Estimates, from a fitted model

For each compound: ML-estimated direct gap [eV]; ML-estimated low-frequency dielectric constant; ML-estimated melting point [kelvin]
CaDyCuSe3 = 2.23 14.3 1479
K4(HfSe5)3 = 1.93 12.4 1037
Gd2HfAg2Se6 (Cc) = 1.40 20.6 1487
YZnW2O8 = 4.58 14.6 1587
lead chloroiodide = 3.17 32.1 685
Mo0.49Nb0.001S2.509 = 1.97 7.3 656
indium selenobromide (Pnma) = 2.75 11.0 901
Ag0.02Sn0.98O = 2.59 17.5 1181
NaCu3P4H8NO16 = 3.23 5.5 735
TbSeBr (Pnma) = 3.06 11.3 1465
AgBi2Br7 = 2.50 16.5 594
K2Mg3Se4 = 3.71 9.0 1373
La0.85Bi1.15S3 (C2/m) = 1.44 44.4 1376
CsBaAsSe4 (Pnma) = 2.02 10.3 962
LaMoN3 = 1.91 39.7 1853
NaSrAl2P3 = 2.04 14.6 1550